Values estimated by a neural network for materials that may not exist (not simulated directly).

Crystal, Functional, Interfacial dipole [eV]
barium zincate (10-10)/osmium diphosphide (101), ML-r²SCAN+rVV10, -1.66
antimony(0001)/rubidium germanium iodide (100), ML-r²SCAN+rVV10, -0.25